Predictions of a model fitted to DFT for real and hypothetical materials (not calculations).

Formula & Symmetry & Case & Theory & Remark & Result \\
\hline
HfRu(110) deposited on Bi2O2Te(103) & - & - & ML-r2SCAN+rVV10 with HSE06 band edges & this method failed a lab check & electron barrier -0.46 eV \\
Mg2TiIr5B2(100) surface & No. 127 & - & ML-RPBE & - & adsorption energy of S by RPBE -2.19 eV \\
amorphous B69La31 oxide & - & - & ML-r2SCAN+rVV10 & a learned potential made the glass & Young's modulus 65 GPa \\
ScGe(111)/AlN(10-10) junction & - & - & ML-r2SCAN+rVV10 & this method failed a lab check & work of separation 1.79 J/m² \\
La3CuSnSe7 & P63 & Ni on Sn's site & ML-r2SCAN+rVV10 with HSE06 band edges & further charges may be stable & transition level above valence band (0/-1) 0.44 eV \\
Cs3MgVCd2Se7 & No. 13 & pair of Cs_Cd and Cd_Cs antisite defects, charge: 0 & ML-r²SCAN & - & energy to exchange two nearby atoms 1.76 eV \\
K2Ra2FeNb3O12 & No. 160 & - & ML-PBEsol+U & - & static permittivity 136 \\
omega-hafnium & - & copper dissolved at low concentration & ML-r²SCAN & - & heat of solution from its element 0.66 eV \\
a-Se0.64Sb0.28Si0.08 & - & - & an ML model of a learned potential & - & density 4.67 g/cm³ \\
Hf4Zn6Cu4AgRh3 & P4/mmm & - & ML-r²SCAN & - & estimated band gap 0.00 eV \\
Pnma SrZrO3(001) on P21/m TiS3(001) & - & - & ML-r2SCAN+rVV10 with HSE06 band edges & - & valence offset (film less substrate) -1.08 eV \\
Tb2HfTaMn2Co4As2 & No. 76 & - & ML-r²SCAN & without LO-TO splitting & top optical phonon 298 cm⁻¹ \\